Estimates, from a fitted model

For each compound: ML-estimated linear thermal expansion coefficient [10⁻⁶/K]; ML-estimated characteristic Debye temperature [K]
Mg<sub>2</sub>VO<sub>4</sub>OLi: 11.1, 605
Pt<sub>15</sub>Si<sub>2</sub>Sm<sub>2</sub>: 8.8, 240
Re<sub>0.85</sub>Zn<sub>0.15</sub>: 6.5, 358
CaSeO<sub>3</sub>: 18.2, 381
Co<sub>0.6</sub>Hg<sub>0.4</sub>Cl: 22.7, 156
Al<sub>1.002</sub>Fe<sub>0.0026</sub>B<sub>0.0004</sub>HO<sub>2</sub>: 8.9, 982
Ta2Ge: 7.8, 345
KSb<sub>0.8</sub>Rh<sub>0.2</sub>: 29.9, 160
Rb<sub>3</sub>Sr<sub>7</sub>Br<sub>17</sub>: 32.8, 153
Fd-3m Sr2Os2O7: 7.3, 417
Zr<sub>3</sub>Br<sub>2</sub>: 13.9, 244
K<sub>0.4</sub>Rb<sub>0.6</sub>BaB<sub>5</sub>O<sub>9</sub>: 18.8, 369
Fm-3m Cu4Au: 15.4, 289
Zr7N8: 7.7, 564
NdV0.9As0.1O4: 5.0, 399
MnRb₃H₅: 25.4, 215
TaAu1.06Al0.94: 9.9, 291
Zr<sub>0.99</sub>Ni<sub>0.01</sub>: 6.3, 274
IrSZr<sub>2</sub>: 8.2, 277
LiIO<sub>7</sub>H<sub>6</sub>: 31.1, 356
ordered Si<sub>0.4</sub>Sn<sub>0.6</sub>S<sub>2</sub>: 11.1, 223
Co<sub>0.81</sub>Zn<sub>0.19</sub>O: 12.7, 477
Ca2FeH6: 15.8, 585
Mo2TiAlC1.9Cl0.1: 9.2, 552
Fm-3c NdBe13: 8.3, 898
CaHfF<sub>6</sub>: -1.5, 300
Na<sub>3</sub>Yb<sub>3</sub>Sn<sub>8</sub>P<sub>2</sub>O<sub>25</sub>: 8.7, 430
Sc<sub>2</sub>Ge<sub>2</sub>O<sub>7</sub>: 3.9, 564
HgGeH6: 24.0, 220
Ag2KPO3: 20.4, 248
MgSn<sub>2</sub>: 21.2, 203
Ge<sub>2</sub>Ir<sub>3</sub>: 9.1, 283